Estimates from a network trained on simulations for possibly hypothetical materials (not first-principles results):

Within ML-r2SCAN meta-GGA, potassium tetrachlorozincate (space group Pnma, orthorhombic) (absolute temperature 300 K) is found to have a median speed of heat-carrying phonons of 1.60 km s⁻¹. Within ML-r2SCAN meta-GGA, CaNiO₂ (space group Pna2₁, orthorhombic) (absolute temperature 300 K) is found to have a median speed of heat-carrying phonons of 3.04 km s⁻¹. Cd₉Ag₂Se₇S₃ (space group P1̄, triclinic) (absolute temperature 300 K) was studied in ML-r2SCAN+rVV10, where its median speed of heat-carrying phonons equals 1.38 km s⁻¹. Within ML-r2SCAN+rVV10, cesium tetrachloroplatinate (space group P4/mmm, tetragonal) (absolute temperature 300 K) is found to have a median speed of heat-carrying phonons of 1.32 km s⁻¹. Ba₂Al₂In₂SnAsP₃ (space group P2₁/m, monoclinic) (absolute temperature 300 K) was studied in ML-r2SCAN+rVV10, where its median speed of heat-carrying phonons equals 2.00 km s⁻¹. Within ML-r2SCAN meta-GGA, In₂Mo₃O₉(SeO₃) (space group P6₃, hexagonal) (absolute temperature 300 K) is found to have a median speed of heat-carrying phonons of 2.09 km s⁻¹. InSc₂N₃ (space group Cmc2₁, orthorhombic) (absolute temperature 300 K) was studied in ML-r2SCAN meta-GGA, where its median speed of heat-carrying phonons equals 3.50 km s⁻¹. Ti₁₆PdPt₇O₄₈ (space group P3̄1m, trigonal) (absolute temperature 300 K) was studied in ML-r2SCAN meta-GGA, where its median speed of heat-carrying phonons equals 3.53 km s⁻¹. Ba₂Lu₂O₅ (space group Pbam, orthorhombic) (absolute temperature 300 K) was studied in ML-r2SCAN meta-GGA, where its median speed of heat-carrying phonons equals 2.23 km s⁻¹. RaSnSi₃O₉ (space group P6̄c2, hexagonal) (absolute temperature 300 K) was studied in ML-r2SCAN meta-GGA, where its median speed of heat-carrying phonons equals 2.65 km s⁻¹. Within ML-r2SCAN+U, V₂Cr₃InF₁₆ (space group P1̄, triclinic) (absolute temperature 300 K) is found to have a median speed of heat-carrying phonons of 2.61 km s⁻¹. La₂MnTeO₆ (space group Fm3̄m, cubic) (absolute temperature 300 K) was studied in ML-r2SCAN+U, where its median speed of heat-carrying phonons equals 2.69 km s⁻¹. SrBa₂F₆ (space group I4/mmm, tetragonal) (absolute temperature 300 K) was studied in ML-r2SCAN meta-GGA, where its median speed of heat-carrying phonons equals 2.31 km s⁻¹. Within ML-r2SCAN meta-GGA, Zr₃TiTlGaO₁₀ (space group I4/m, tetragonal) (absolute temperature 300 K) is found to have a median speed of heat-carrying phonons of 2.29 km s⁻¹. Within ML-r2SCAN meta-GGA, Ge₃ZrO₈ (space group P1̄, triclinic) (absolute temperature 300 K) is found to have a median speed of heat-carrying phonons of 3.78 km s⁻¹. Within ML-r2SCAN+rVV10, BaSrBr₂Cl₂ (space group P1̄, triclinic) (absolute temperature 300 K) is found to have a median speed of heat-carrying phonons of 1.63 km s⁻¹. Within ML-r2SCAN meta-GGA, Ba₆CaMgO₈ (space group Pca2₁, orthorhombic) (absolute temperature 300 K) is found to have a median speed of heat-carrying phonons of 2.17 km s⁻¹. Within ML-r2SCAN meta-GGA, PrHfSbO6 (space group P312) (at 300 K) is found to have a median speed of heat-carrying phonons of 2.62 km s⁻¹. Within ML-r2SCAN+U, Mg₈Sc₂Cu₂TeO₁₆ (space group Pbcn, orthorhombic) (absolute temperature 300 K) is found to have a median speed of heat-carrying phonons of 4.13 km s⁻¹. Within ML-r2SCAN meta-GGA, Gd₂PtO₄ (space group Cmce, orthorhombic) (absolute temperature 300 K) is found to have a median speed of heat-carrying phonons of 2.58 km s⁻¹. Within ML-r2SCAN+rVV10, Bi6MnTe10 (space group R-3m) (at 300 K) is found to have a median speed of heat-carrying phonons of 1.25 km s⁻¹. TiAsS₄ (space group I4₁/acd, tetragonal) (absolute temperature 300 K) was studied in ML-r2SCAN meta-GGA, where its median speed of heat-carrying phonons equals 2.36 km s⁻¹. Within ML-r2SCAN+rVV10, LaY₂ScS₆ (space group R3, rhombohedral) (absolute temperature 300 K) is found to have a median speed of heat-carrying phonons of 2.44 km s⁻¹. Within ML-r2SCAN meta-GGA, Ba₆GeO₈ (space group C2/c, monoclinic) (absolute temperature 300 K) is found to have a median speed of heat-carrying phonons of 1.99 km s⁻¹. Within ML-r2SCAN+rVV10, ZnCo₄S₅ (space group I4̄m2, tetragonal) (absolute temperature 300 K) is found to have a median speed of heat-carrying phonons of 2.54 km s⁻¹. Ba₂Sc₂Se₅ (space group Ima2, orthorhombic) (absolute temperature 300 K) was studied in ML-r2SCAN meta-GGA, where its median speed of heat-carrying phonons equals 1.85 km s⁻¹. Lu₃Ge₂BO₁₀ (space group P2₁/c, monoclinic) (absolute temperature 300 K) was studied in ML-r2SCAN meta-GGA, where its median speed of heat-carrying phonons equals 2.69 km s⁻¹. Within ML-r2SCAN+rVV10, Pb2ErInSe5 (space group Cmc21) (at 300 K) is found to have a median speed of heat-carrying phonons of 1.31 km s⁻¹. Ta₂Zn₄Ga₃HO₁₄ (space group P2₁, monoclinic) (absolute temperature 300 K) was studied in ML-r2SCAN meta-GGA, where its median speed of heat-carrying phonons equals 2.84 km s⁻¹. Within ML-r2SCAN+U, Ba₂CoInO₅ (space group P2₁, monoclinic) (absolute temperature 300 K) is found to have a median speed of heat-carrying phonons of 2.12 km s⁻¹. Within ML-r2SCAN+rVV10, LaDy₂ScSe₆ (space group R3, rhombohedral) (absolute temperature 300 K) is found to have a median speed of heat-carrying phonons of 1.75 km s⁻¹. Cs2LaAgTeO2 (space group P-1) (at 300 K) was studied in ML-r2SCAN meta-GGA, where its median speed of heat-carrying phonons equals 1.43 km s⁻¹.